## amorphous Si10As18Se34Te38
an ML model of a learned potential results
mass per unit volume: 4.55 g cm⁻³

## Hg₀.₁₈₇₅Mg₀.₈₁₂₅S/Al₀.₆₂₅Ga₀.₃₇₅As heterojunction on GaAs(001)
ML-HSE06 with spin–orbit coupling results
remark: this method failed a lab check
valence band lineup (Hg₀.₁₈₇₅Mg₀.₈₁₂₅S measured from Al₀.₆₂₅Ga₀.₃₇₅As): -1.69 eV

## MoP₂ (010) [Cmc2₁] on a LaP (100) [Fm-3m] substrate
ML-r2SCAN+rVV10 results
remark: this method failed a lab check
interface separation energy: 1.00 J m⁻²

## NiMn2S4 in Fd-3m
ML-r2SCAN meta-GGA results
estimated band-gap energy: 0.00 eV

## Hg0.1875Mg0.8125S0.4375Se0.1875Te0.375/CdS0.875Te0.125 on ZnTe(001)
ML-HSE06 with spin–orbit coupling results
remark: this method failed a lab check
valence band lineup (Hg₀.₁₈₇₅Mg₀.₈₁₂₅S₀.₄₃₇₅Se₀.₁₈₇₅Te₀.₃₇₅ measured from CdS₀.₈₇₅Te₀.₁₂₅): 0.09 eV

## amorphous As16Sb22Te62
ML-HSE06 hybrid DFT results
remark: a learned potential made the glass
estimated E_g (without band tails): 1.19 eV

## HfTiO4 in Cmmm, at 300 K
ML-r2SCAN meta-GGA results
κ_L (isotopically pure): 8.4 W/(m K)

## AgBe₂InS₄ in Cm, No. 8, Ag_In defect
an ML model of the study of a defect (r2SCAN+rVV10, against HSE06's band edges) results
remark: further charges may be stable
mid-gap defect formation energy in the most favourable chemical-potential limit: 0.23 eV